Learned estimates of DFT results for real and hypothetical materials

Calculations on ZnSe/ZnS0.0625Se0.9375 on InP(001) with ML-HSE06 + SOC (remark: this method failed a lab check) yield a hole barrier from ZnSe into ZnS0.0625Se0.9375 of 0.0 eV.
With ML-r2SCAN, we obtain for Ti3CoBiSb (Pm) a bulk modulus K of 101 GPa.
Calculations on a-Sb0.14Se0.41S0.45 with ML-r2SCAN+rVV10 (remark: a learned potential made the glass) yield a formation energy of 0.0 eV per atom.
With ML-PBEsol, we obtain for Sr3Mn6Si9Pd2Rh20 (C2/m) a ρ(300 K) of 67 μΩ·cm.
With ML-r2SCAN, we obtain for Ti8Sc2C3N3 (P-3m1) a bulk modulus K of 168 GPa.
With ML-r2SCAN, we obtain for an Ir3Ni/a-SiO2 gate stack (remark: a learned potential made the glass) an unrelaxed W_sep of 0.6 J m⁻².
With ML-r2SCAN, we obtain for ZrCoPtAl intermetallic (F-43m) an estimated band gap of 0.0 eV.
Calculations on Fe8Co3NiIrPt5 (P-62m) with ML-r2SCAN yield a formation energy per atom of -0.2 eV per atom.
Calculations on InGeTe2(10-14) surface (R-3m) with ML-r2SCAN yield a work function φ of 4.4 eV.
Calculations on AgNbO3/RbTaTe3 (substrate: KTa0.75Sb0.25O3(001)) with an ML model of a dielectric-dependent hybrid + SOC (remark: this method failed a lab check) yield an electron barrier from AgNbO3 into RbTaTe3 of 0.4 eV.
Calculations on SbSeS5 (P1) with ML-r2SCAN, without spin-orbit coupling, over all directions yield an electron band mass of 1.2 m₀.
Calculations on Sc replacing Ca (ScCa) in CaZrGeO5 (P-1) (in the growth that favours it most) with ML-r2SCAN with HSE06 band edges (remark: further charges may be stable) yield a formation energy (E_F = E_g/2) of 0.3 eV.
With ML-r2SCAN, we obtain for a crystalline TaTi/a-Al2O3 gate stack (remark: a learned potential made the glass; this method failed a lab check) a WF_eff of 3.8 eV.
Calculations on Fe replacing Sb (FeSb) in Sr2Sb2O7 (Imma) (in the growth that favours it most) with ML-r2SCAN with HSE06 band edges (remark: further charges may be stable) yield a formation energy (E_F = E_g/2) of 1.6 eV.
Calculations on a dilute Sn solute in Rh (Fm-3m) with ML-r2SCAN yield a solution energy relative to the elemental solute of -0.7 eV.
Calculations on K0.5Na0.5Ta0.5Nb0.5O3/K0.5Ag0.5SbO3 on BaTiO3(001) with an ML model of a dielectric-dependent hybrid + SOC (remark: this method failed a lab check) yield an electron barrier from K0.5Na0.5Ta0.5Nb0.5O3 into K0.5Ag0.5SbO3 of -1.8 eV.
With ML-HSE06, we obtain for MnSn(SbO4)2 (P2_1/m) an electronic dielectric constant of 4.0.
With ML-r2SCAN+rVV10, we obtain for the OsO2(110)/Ir(001) interface (remark: this method failed a lab check) a work of separation of 2.7 J m⁻².
With ML-r2SCAN, we obtain for the cobalt phosphide Co2P (Fm-3m) an estimated band gap of 0.0 eV.
Calculations on the potassium strontium neptunium sulfide K2SrNpS4 (P2/m) with ML-r2SCAN+rVV10 yield an electron band mass of 7 m₀.
Calculations on the potassium rubidium titanium oxide KRbTi6O13 (P-1) with ML-r2SCAN yield a r2SCAN high-frequency relative permittivity of 4.4.
With ML-HSE06 + SOC, we obtain for In0.25Al0.5625Ga0.1875N/In0.1875Al0.125Ga0.6875N (substrate: ZnO(0001)) (remark: this method failed a lab check) a hole barrier from In0.25Al0.5625Ga0.1875N into In0.1875Al0.125Ga0.6875N of -0.2 eV.
With ML-HSEsol, we obtain for RbTeI3 (P2_1/c) a formation energy per atom of -0.7 eV per atom.
Calculations on a film of chalcopyrite MgGeP2(100) on tetragonal AgTcO4(001) with ML-r2SCAN+rVV10 (remark: this method failed a lab check) yield a work of separation of 1.5 J m⁻².
Calculations on Ca8Mn3Si2Te7Se3 (P21/c) with ML-HSE06 yield an estimated band gap of 1.7 eV.
Calculations on the (010) surface of Li2Bi2TePdF9 (C2/c) (from the bulk band edges) with ML-r2SCAN yield an E_vac − E_VBM of 5.5 eV.
With ML-r2SCAN+rVV10, we obtain for the cerium copper chloride CeCuCl3 (P2_1/c) a bulk modulus K of 35 GPa.
Calculations on CaMg4 intermetallic (I4/m) with ML-r2SCAN yield a bulk modulus K of 32 GPa.
With ML-r2SCAN, we obtain for Mg5In5Zn2 intermetallic (C2/m) a shear elastic modulus of 15 GPa.
Calculations on the neutral O vacancy (VO) in aluminum molybdenum oxide Al2MoO6 (P1) (O-rich) with ML-r2SCAN yield an E_form of 3.8 eV.
With ML-r2SCAN+rVV10, we obtain for amorphous Si53Hf31B16 oxide (remark: a learned potential made the glass) a Young's modulus of 69 GPa.
Calculations on a Re3Pt/a-Al2O3 gate stack with ML-r2SCAN (remark: a learned potential made the glass; this method failed a lab check) yield a WF_eff of 4.6 eV.